Compound, Functional, Remark, Predicted Tauc gap [eV]
a-Si0.68Zr0.13Bi0.11Ta0.08O1.98, ML-r2SCAN with HSE06's shift, a learned potential made the glass; this method failed a lab check, 5.17
"amorphous hafnium silicon aluminum oxynitride (Si/(Hf+Si+Al) = 0.34, Al/(Hf+Si+Al) = 0.19, N/(N+O) = 0.5)", ML-r2SCAN with HSE06's shift, a learned potential made the glass; this method failed a lab check, 3.83
a-Se0.47Sb0.39Si0.09Zr0.05, ML-r2SCAN with HSE06's shift, a learned potential made the glass; this method failed a lab check, 0.94
amorphous Hf77La13Al10 oxynitride with 32% N, ML-r2SCAN with HSE06's shift, a learned potential made the glass; this method failed a lab check, 3.67
a-In0.61Mg0.39O1.31, ML-r2SCAN with HSE06's shift, a learned potential made the glass; this method failed a lab check, 2.44
amorphous Si66Sr18Al16 oxide, ML-r2SCAN with HSE06's shift, a learned potential made the glass; this method failed a lab check, 6.63
amorphous Sb23Te34Se43, ML-r2SCAN with HSE06's shift, a learned potential made the glass; this method failed a lab check, 0.80
a-Ta0.6Al0.4O2.1, ML-r2SCAN with HSE06's shift, a learned potential made the glass; this method failed a lab check, 4.85